Task: estimate the ML-DFT (r2SCAN) result for Sr$_{2}$HgF$_{6}$ [#64] (300 K).
Answer: phonon frequency below which 50% of the heat is carried 39.7 cm⁻¹

Task: estimate the ML-DFT (r2SCAN) result for Zr7FeCu2Pd7 [R-3m].
Answer: hyperbolic bandwidth 0.000 eV

Q: What does ML-r2SCAN+U give for KMn(CO3)F [Cmc21] (at 300 K)?
A: The heat capacity at constant volume (C$_{v}$) is 2.21 MJ/(m³ K).

Task: estimate the ML-DFT (r2SCAN) result for Ba$_{2}$Zn$_{5}$Sc [#63].
Answer: DOS(E$_{F}$) 0.69 per eV per atom